Compound	Symmetry	Theory	Result
Sr5FePd2	P-3	ML-DFT (r2SCAN)	rms Fermi velocity 2.47 ×10⁵ m/s
cubic Mo₃Mn₃P	No. 227	ML-DFT (r2SCAN)	net moment 0.008 μB/atom
hexagonal Cs₁₂InGaSb₆	No. 194	ML-r2SCAN+rVV10	volume 46.4 Å³/atom
monoclinic Sr₃LaAu₂	No. 11	ML-DFT (r2SCAN)	states at Fermi level 0.85 per eV per atom
monoclinic CaTa₂N₄	No. 9	ML-DFT (r2SCAN)	largest thickness coupling k2 26.53 %
AuCuIn2Te4	I-4	ML-r2SCAN+rVV10	hole mass (along c) 0.39 m_e
monoclinic La₂ZnB₅IO₁₅	No. 13	ML-DFT (r2SCAN)	vibrational free energy (50 K) 98.9 meV/atom
In₀.₅Ga₀.₅As–In₀.₅₆₂₅Al₀.₄₃₇₅As heterointerface (substrate: GaSb(001))	-	ML-HSE06+SOC	predicted first layer's gap 0.270 eV